Estimated by a model fitted to DFT

| Formula | Space group | System | Functional | Remark | Result |
|---|---|---|---|---|---|
| beta-silicon nitride | - | C_{i}-Na_{i} associate | ML-predicted HSE06 | shallow levels aren't counted | transition level ε(-/0) measured from the VBM 3.03 eV |
| hexagonal lanthanum oxide | - | Li_{La}-Mn_{La} associate | ML-HSE06 | shallow levels aren't counted | transition level ε(3-/2-) measured from the VBM 2.81 eV |
| monoclinic hafnium oxide | - | N_{O}-N_{O} associate | ML-HSE06 | shallow levels aren't counted | transition level ε(2+/3+) measured from the VBM 2.03 eV |
| cubic yttrium oxide | - | Be_{Y}-Hf_{Y} associate | ML-predicted HSE06 | shallow levels aren't counted | transition level ε(2-/-) measured from the VBM 5.5 eV |
| InGaZnO4 | P2/m | Li on Ga's site next to Sn on In's site, an ordered alloy | ML-predicted HSE06 | shallow levels aren't counted | transition level ε(+/2+) measured from the VBM 0.01 eV |
| 2H-WSe2 | P63/mmc | Cl on Se's site next to Na on W's site | estimated HSE06 | shallow levels aren't counted | transition level ε(2-/-) measured from the VBM 0.77 eV |
| ZrSiO4 | I41/amd | Hf on Zr's site next to Sc on Zr's site | estimated HSE06 | shallow levels aren't counted | transition level ε(-/0) measured from the VBM 0.52 eV |
| rutile germanium dioxide | - | Zn_{Ge}-Co_{i} associate | ML-predicted HSE06 | shallow levels aren't counted | transition level ε(+/2+) measured from the VBM 0.11 eV |
| gallium nitride | - | magnesium at the gallium position neighboring vanadium in an interstitial position | ML-estimated HSE06 | shallow levels aren't counted | transition level ε(+/2+) measured from the VBM 1.81 eV |
| alpha-quartz silica | - | C_{O}-Na_{Si} associate | ML-predicted HSE06 | shallow levels aren't counted | transition level ε(5-/3-) measured from the VBM 7.26 eV |
| silicon | - | substitutional phosphorus neighboring vanadium in an interstitial position | ML-predicted HSE06 | shallow levels aren't counted | transition level ε(+/2+) measured from the VBM 0.49 eV |
| molybdenite (molybdenum disulfide) | P6_3/mmc, no. 194 | Be_{Mo}-V_{Mo} associate | estimated HSE06 | shallow levels aren't counted | transition level ε(-/0) measured from the VBM 0.25 eV |